Surrogate-model predictions for known or invented materials

Task: estimate the ML-DFT-HSE06 result for rhombohedral Cr₂Li₂O₈Sn [No. 166].
Answer: electronic permittivity 4.08

Task: estimate the ML-DFT-r2SCAN result for monoclinic Al₄N₂O₁₁ [No. 14].
Answer: electronic permittivity 2.66

Task: estimate the ML-DFT-HSE06 result for hexagonal F₈K₃Pa [No. 186].
Answer: electronic permittivity 2.10

Q: What does ML-DFT-r2SCAN give for tetragonal N₄SrTeZn₄ [No. 82]?
A: The electronic permittivity by r2SCAN is 8.6.

Q: What does ML-DFT-r2SCAN give for orthorhombic zinc chromate (ZnCrO₄) [No. 63]?
A: The electronic permittivity is 4.45.

Q: What does ML-r²SCAN and HSE06 give for tetragonal LiN₂Nb [No. 141]?
A: The electronic permittivity is 11.2.

Task: estimate the ML-DFT-HSE06 result for monoclinic FInMoOS₃ [No. 9].
Answer: electronic permittivity 5.52

Q: What does ML-PBEsol+U give for triclinic CrLu₄O₁₂V [No. 2]?
A: The electronic permittivity is 5.48.

Q: What does ML-DFT-HSE06 give for tetragonal Al₉K₂LuO₄₀Tl₈Zr₁₀ [No. 81]?
A: The electronic permittivity is 3.92.

Task: estimate the ML-DFT-HSE06 result for trigonal Be₂CrCuO₄ [No. 164].
Answer: electronic permittivity 4.48

Q: What does ML-DFT-r2SCAN give for hexagonal strontium nickel molybdate (Sr₂NiMoO₆) [No. 185]?
A: The electronic permittivity by r2SCAN is 5.07.

Q: What does ML-r²SCAN and r²SCAN+rVV10 give for monoclinic Br₉CGd₂SeTa₃ [No. 5]?
A: The electronic permittivity is 6.12.

Task: estimate the ML-DFT-r2SCAN result for LiAsF6 [R-3].
Answer: electronic permittivity 2.00

Task: estimate the ML-DFT-r2SCAN result for SiC6As2H18Br4 [P21/c].
Answer: electronic permittivity by r2SCAN 3.10

Task: estimate the ML-DFT-HSE06 result for triclinic BeCs₂Gd₄O₁₂Si₂ [No. 2].
Answer: electronic permittivity 3.26

Q: What does ML-r²SCAN+U give for rhombohedral AlCa₃CoO₆ [No. 167]?
A: The electronic permittivity is 4.10.

Q: What does ML-DFT-HSE06 give for orthorhombic Br₆CuU [No. 51]?
A: The electronic permittivity is 4.15.

Q: What does ML-DFT-HSE06 give for monoclinic CrGeO₁₂P₃Sr [No. 14]?
A: The electronic permittivity is 2.82.

Task: estimate the ML-r²SCAN+U and HSE06 result for triclinic B₃F₁₈Gd₂InMo₃ [No. 2].
Answer: electronic permittivity 2.48

Q: What does ML-r²SCAN and r²SCAN+rVV10 give for monoclinic Al₂P₂Sr [No. 8]?
A: The electronic permittivity is 9.1.

Q: What does ML-r²SCAN and r²SCAN+rVV10 give for cubic BaGe₂Se₂Te₃ [No. 227]?
A: The electronic permittivity is 8.7.

Q: What does ML-r²SCAN+U and HSE06 give for rhombohedral Cs₄H₄Hg₂O₁₂Ti₃ [No. 146]?
A: The electronic permittivity is 3.13.

Task: estimate the ML-DFT-r2SCAN result for tetragonal yttrium phosphate (YPO₄) [No. 141].
Answer: electronic permittivity 3.09

Q: What does ML-PBE0 give for orthorhombic F₆RbYZn [No. 74]?
A: The electronic permittivity is 1.97.

Q: What does ML-DFT-r2SCAN give for orthorhombic sodium tetrafluoroberyllate (Na₂BeF₄) [No. 63]?
A: The electronic permittivity by r2SCAN is 1.86.

Task: estimate the ML-DFT-HSE06 result for monoclinic Ag₁₆Li₈O₁₈Pu₃ [No. 15].
Answer: electronic permittivity 5.04

Task: estimate the ML-DFT-r2SCAN result for monoclinic In₅La₃S₁₂ [No. 9].
Answer: electronic permittivity 6.61

Q: What does ML-DFT-r2SCAN give for Ba2Pr2Lu2ZnS9 [P-1]?
A: The electronic permittivity by r2SCAN is 5.62.

Task: estimate the ML-DFT-r2SCAN result for hexagonal Ca₂Cl₁₄GeHg₄ [No. 194].
Answer: electronic permittivity by r2SCAN 3.39

Task: estimate the ML-HSE06, on the structure from r²SCAN+rVV10 result for tetragonal BiCu₃LiPS₄Te₂ [No. 122].
Answer: electronic permittivity in HSE06 9.7

Task: estimate the ML-DFT-HSE06 result for orthorhombic BaLa₂O₉Rh₂Ti [No. 19].
Answer: electronic permittivity 5.99

Q: What does ML-DFT-r2SCAN give for Ba6Hf3Si4Se18 [C2/m]?
A: The electronic permittivity by r2SCAN is 6.56.